ML-r²SCAN+rVV10 predicts that LiPd(10-11) (P-6m2)/BaZrO3(110) (Pm-3m) (remark: this method failed a lab check) has a work of separation per unit area of 1.47 J/m^2. ML-r²SCAN+rVV10 with HSE06 band edges predicts that Zn2PN3(100) (Cmc2_1) covered by Ta2Te3(20-1) (C2/m) (remark: this method failed a lab check) has a Schottky barrier to the conduction band of 3.35 eV. ML-r2SCAN meta-GGA gives (Al2O3)0.65(BaO)0.171(La2O3)0.06(SiO2)0.12 glass (remark: a learned potential made the glass) a static dielectric constant ε0 of 9.8. ML-r²SCAN+U gives Y3Mn3VCr3Cu2O21 (space group P-1) an electron effective mass m* of 6.0 m_e. ML-r²SCAN with HSE06 band edges gives a film of HfSi on ZnO(0001) (remark: this method failed a lab check) a Schottky barrier to the conduction band of -0.86 eV. ML-r2SCAN meta-GGA predicts that Ta4Mn3Pt (space group Pmmm) has a free-carrier plasma frequency of 4.07 eV. ML-r²SCAN+rVV10 predicts that the (0001) surface of RbPa3O8 (space group R-3m, no. 166) has a valence band maximum below the vacuum level of 3.32 eV. ML-r2SCAN meta-GGA predicts that Mg2InAsN4 (space group Pc, no. 7) (temperature: 300) has a mean κ_lat at 300 K with no phonon–isotope scattering (r2SCAN phonon BTE) of 37 W/(m·K). ML-r2SCAN meta-GGA predicts that Zr2TaRh (space group P4/mmm, no. 123) has a free-carrier plasma frequency of 4.85 eV. ML-HSE06 + SOC gives MgS0.25Se0.625Te0.125/In0.875Ga0.125As0.125P0.875, strained to In0.375Al0.625As (001) (remark: this method failed a lab check) a valence band lineup (first layer measured from the second layer) of -0.98 eV. ML-r²SCAN+rVV10 gives (In2O3)0.68(Ta2O5)0.2(Al2O3)0.12 glass (remark: a learned potential made the glass) an elastic modulus of 108 GPa. ML-HSE06 hybrid DFT predicts that LuSb3O9 (space group Cmcm) has an optical dielectric constant of 3.70.